ML estimates for real and hypothetical materials (not first-principles results):

At the ML-r²SCAN shifted to the HSE06 gap level, trigonal As2 Ca2 Mg1 in No. 164 shows a birefringence at 589 nm of 0.100.

According to ML-r²SCAN+U shifted to the HSE06 gap, rhombohedral F6 Rb1 W1 in No. 166 has a birefringence at 589 nm of 0.0107.

At the ML-r²SCAN+rVV10 shifted to the HSE06 gap level, monoclinic Br6 K1 Tl3 in No. 14 shows a birefringence at 589 nm of 0.119.

At the ML-r²SCAN+rVV10 shifted to the HSE06 gap level, triclinic Cr1 Hg3 O6 in No. 2 shows a birefringence at 589 nm of 0.41.

At the ML-r²SCAN shifted to the HSE06 gap level, orthorhombic La5 N9 Si3 in No. 64 shows a birefringence at 589 nm of 0.060.

At the ML-r²SCAN shifted to the HSE06 gap level, orthorhombic Ge1 In2 Na4 S6 in No. 46 shows a birefringence at 589 nm of 0.150.

At the ML-r²SCAN shifted to the HSE06 gap level, rhombohedral Bi1 Cd2 O6 Sb1 in No. 146 shows a birefringence at 589 nm of 0.032.

At the ML-r²SCAN+U shifted to the HSE06 gap level, tetragonal Ba1 Br4 Mn1 in No. 140 shows a birefringence at 589 nm of 0.0217.

According to ML-r²SCAN+rVV10 shifted to the HSE06 gap, rhombohedral Br6 Cu2 Te1 in No. 148 has a birefringence at 589 nm of 0.54.

According to ML-r²SCAN+rVV10 shifted to the HSE06 gap, rhombohedral Br8 Cl1 Cs6 Y1 in No. 148 has a birefringence at 589 nm of 0.0034.

According to ML-r²SCAN shifted to the HSE06 gap, rhombohedral Ag2 Ta4 Te11 in No. 166 has a birefringence at 589 nm of 0.48.

At the ML-r²SCAN+rVV10 shifted to the HSE06 gap level, monoclinic Cl4 K1 O1 V1 in No. 5 shows a birefringence at 589 nm of 0.36.

At the ML-r²SCAN+rVV10 shifted to the HSE06 gap level, C6H6O2W in P21/c shows a birefringence at 589 nm of 0.128.

According to ML-r²SCAN+rVV10 shifted to the HSE06 gap, hexagonal Bi1 Cl3 in No. 194 has a birefringence at 589 nm of 0.147.

According to ML-r²SCAN shifted to the HSE06 gap, Sr2Ca3H10 in C2/m has a birefringence at 589 nm of 0.0166.

According to ML-r²SCAN+rVV10 shifted to the HSE06 gap, monoclinic Cl1 F3 H2 O6 in No. 15 has a birefringence at 589 nm of 0.076.